{"formula": "MgZnAs4", "sg": "F222", "xc": "ML-r2SCAN", "hole mass [m0]": 0.6}
{"formula": "CoSiO3", "sg": "Imma", "xc": "ML-r2SCAN", "hole mass [m0]": 9}
{"formula": "Sr2Co(SO3)2Cl2", "sg": "P21/c", "xc": "ML-r2SCAN+U", "hole mass [m0]": 10}
{"formula": "BaSrCrF7", "sg": "P2/c", "xc": "ML-r2SCAN+U", "hole mass [m0]": 42}
{"formula": "Nd2CuSbO7", "sg": "Imma", "xc": "ML-r2SCAN+U", "hole mass [m0]": 2.0}
{"formula": "Mg21Al2O24", "sg": "C2/m", "xc": "ML-r2SCAN", "hole mass [m0]": 4}
{"formula": "Zr3PoCl7", "sg": "P1", "xc": "ML-r2SCAN+rVV10", "hole mass [m0]": 6}
{"formula": "LiScSn2Cl8", "sg": "Pmm2", "xc": "ML-r2SCAN+rVV10", "hole mass [m0]": 1.0}
{"formula": "ZnIBr", "sg": "C2/m", "xc": "ML-r2SCAN+rVV10", "hole mass [m0]": 1.1}
{"formula": "Na5BiF8", "sg": "P63/mmc", "xc": "ML-r2SCAN", "hole mass [m0]": 6}
{"formula": "ZnC6H2O4N2·2H2O", "sg": "P-1", "xc": "ML-r2SCAN+rVV10", "hole mass [m0]": 5}
{"formula": "LiLaP2Te6", "sg": "P-1", "xc": "ML-r2SCAN", "hole mass [m0]": 1.0}